However they are worded, all statements below give machine-learned estimates of the named method's results, not calculations or measurements. Some random noise has been added.

For a system consisting of one vanadium atom in an interstitial position at the plane of contact between Nb3Rh and Si(110) (remark: an idealized interface), the estimated r2SCAN interfacial dopant segregation energy is -2.0 eV.
For Ge at a site normally held by Si at the interface between FeCo2Si and Si(110) (remark: an idealized interface), the estimated r2SCAN segregation energy (best interface site versus semiconductor bulk, negative values favour pile-up) is 0.2 eV.
The segregation energy (energy change on moving the dopant from inside the semiconductor to its most stable interface site) for Zn at a site normally held by Si at the interface between NbGe2 (CrSi2 type) and SiGe(110) (remark: an idealized interface), according to estimated r2SCAN, is -1.1 eV.
According to estimated r2SCAN, the work of adhesion (energy per area to part the interface into relaxed surfaces, leaving the impurity where the energy is lower) for a layer of Na(110) on a substrate of LaAlO3(11-20) (rhombohedral perovskite structure) with 8.7e14 atoms/cm² of F sandwiched between them (remark: not checked against measurements) equals 1.12 J/m2.
The pair binding energy (neutral charge states, negative if unbound) obtained with estimated HSE06 for the Re_Si substitutional defect with one As atom in place of a host C atom as its nearest neighbour in 4H-SiC is 3.08 eV.
Based on estimated HSE06, the binding energy (cost of moving the two defects far apart, all species neutral) for the 1NN complex of a single B atom replacing Hf with an interstitial Au atom in HfSiO4 is estimated at 4.4 eV.
What does estimated HSE06 give for the neutral-state binding energy of the 1NN complex of the Hf_Si substitutional defect with interstitial Mo in silicon? about 1.6 eV.
For the SbS2V cluster in Ge (Fd-3m), we find the estimated HSE06 total neutral-cluster binding energy to be 5.6 eV.
In estimated HSE06, the stepwise interstitial binding energy associated with the complex formed when an interstitial Nb atom joins a vacancy whose nearest neighbours include three Mg in Si (remark: all defects neutral) is 1.71 eV.
For a system consisting of the nearest-neighbour pair of an extra W atom between lattice sites and the F_i defect in Ge, the estimated HSE06 pair binding strength (energy by which the neutral pair lies below its separate neutral constituents) is 0.8 eV.
